These calculated values have been blurred a little, so none is exact

- monoclinic hafnium oxide (P2_1/c, monoclinic), pair made of Ba at the Hf position and C at the O position: approximate HSE (remark: the host may rearrange around Ba_Hf–C_O(+6); Ba_Hf–C_O(+6) may not be converged; the host may rearrange around Ba_Hf–C_O(+4); Ba_Hf–C_O(+4) may not be converged) (6+/4+) transition level above the valence band 0.9 eV
- alpha-alumina, pair made of C at the Al position and Si at the Al position: approximate HSE (3+/2+) triple donor level above the valence band 0.13 eV
- 4H-silicon carbide, pair made of Be at the Si position and O in an interstitial position: approximate HSE (remark: Be_Si–O_i can rearrange into a lower defect) acceptor ionization energy (0/−) 2.08 eV